Machine-learning estimates, not calculations

Q: What does ML-predicted r²SCAN+rVV10 give for a film of half-Heusler NdPdBi(110) on CaFe2O4-type SrIn2O4(001)?
A: The work of separation is 1.62 J/m².

Q: What does ML-predicted r²SCAN+rVV10 give for I4/mcm CuAl2(110) on Im-3m Mo(110)?
A: The work of separation is 3.93 J/m².

Task: estimate the ML-predicted r²SCAN+rVV10 result for Fd-3m LuIr2(110) on Pm-3m MgAu(100).
Answer: work of separation 3.33 J/m²

Q: What does ML-predicted r²SCAN+rVV10 give for Be(0001) in contact with PtSi(111) (remark: this method has passed no lab check, and failed one on pairs that react)?
A: The work of separation is 2.4 J/m².

Q: What does ML-predicted r²SCAN+rVV10 give for a film of cubic ThN(110) on rhombohedral BiAlO3(11-20) (remark: this method failed a lab check: work of separation)?
A: The work of separation is 3.77 J/m².

Q: What does ML-predicted r²SCAN+rVV10 give for Mg(0001) in contact with La-terminated La2SiO5(010) (remark: this method failed a lab check: a work of adhesion's change between two substrates)?
A: The work of separation is 0.85 J/m².

Task: estimate the ML-predicted r²SCAN+rVV10 result for a film of monoclinic NbSb2(001) on β-W(100).
Answer: work of separation 4.25 J/m²

Task: estimate the ML-predicted r²SCAN+rVV10 result for I41md TaP(101) on F-43m ErNiSb(110) (remark: this method failed a lab check: work of separation).
Answer: work of separation 2.62 J/m²

Task: estimate the ML-predicted r²SCAN+rVV10 result for a film of orthorhombic SrRuO3(010) on hexagonal Tc(0001).
Answer: work of separation 4.01 J/m²

Task: estimate the ML-predicted r²SCAN+rVV10 result for a film of trigonal CaMg2As2(0001) on cubic InAs(111)A.
Answer: work of separation 0.78 J/m²

Q: What does ML-predicted r²SCAN+rVV10 give for a film of bcc Na(110) on cubic Co2MnGa(110)?
A: The work of separation is 1.44 J/m².

Task: estimate the ML-predicted r²SCAN+rVV10 result for Im-3m W(100) on P4/nmm LaSF(001) (remark: this method failed a lab check: work of separation).
Answer: work of separation 2.01 J/m²

Task: estimate the ML-predicted r²SCAN+rVV10 result for a film of rhombohedral PdCoO2(0001) on CsCl-type YbIn(100).
Answer: work of separation 4.91 J/m²

Q: What does ML-predicted r²SCAN+rVV10 give for a film of cubic Cu3Au(111) on rocksaline MgMoN2(10-10) (remark: this method failed a lab check: work of separation)?
A: The work of separation is 1.69 J/m².

Task: estimate the ML-predicted r²SCAN+rVV10 result for Sr(111) in contact with MoO2(010) (remark: this method has passed no lab check, and failed one on pairs that react).
Answer: work of separation 2.48 J/m²

Task: estimate the ML-predicted r²SCAN+rVV10 result for a film of B2 TiRe(110) on tetragonal ZrH2(101).
Answer: work of separation 3.42 J/m²

Task: estimate the ML-predicted r²SCAN+rVV10 result for a film of fcc Rh(100) on bcc Na(100).
Answer: work of separation 1.88 J/m²

Task: estimate the ML-predicted r²SCAN+rVV10 result for a film of cubic Cu3TaS4(100) on stannite Ag2ZnSnS4(001).
Answer: work of separation 0.88 J/m²

Q: What does ML-predicted r²SCAN+rVV10 give for a film of hexagonal PdTe(10-11) on tetragonal Mo3B2(100)?
A: The work of separation is 2.87 J/m².

Q: What does ML-predicted r²SCAN+rVV10 give for Al(111) on TiSi2(111) (C54 structure) (remark: this method has passed no lab check, and failed one on pairs that react)?
A: The work of separation is 1.75 J/m².

Task: estimate the ML-predicted r²SCAN+rVV10 result for a film of hexagonal Nb2AlC(0001) on B2 TbMg(100).
Answer: work of separation 3.16 J/m²

Task: estimate the ML-predicted r²SCAN+rVV10 result for Fm-3m Ir(100) on P41212 SiO2(001) (remark: this method failed a lab check: work of separation).
Answer: work of separation 2.01 J/m²

Q: What does ML-predicted r²SCAN+rVV10 give for Pm-3m ErMg(100) on P4/mmm K2PdCl4(111) (remark: this method failed a lab check: work of separation)?
A: The work of separation is 2.81 J/m².

Q: What does ML-predicted r²SCAN+rVV10 give for a film of tetragonal W2B(001) on cubic PrN(100) (remark: this method failed a lab check: work of separation)?
A: The work of separation is 3.06 J/m².